compound  space group  functional  summed IR intensity ΣI_IR [km/mol]
Ca3BiP  #59  ML-r2SCAN+rVV10 and r2SCAN  2361
BaTiTeO6  #149  ML-DFT-r2SCAN  7614
Cu3Pt2O5  #84  ML-r2SCAN+U and HSE06  3299
RbAlTi2N4  #50  ML-DFT-r2SCAN  14153
MgZn4S5  #160  ML-r2SCAN+rVV10 and r2SCAN  2954
KSmP2S7  P21/c  ML-r2SCAN and HSE06  3579
TiSiS4O16  #11  ML-r2SCAN+U+rVV10 and HSE06  22984
AgBi2O3F  #11  ML-r2SCAN+rVV10 and r2SCAN  5204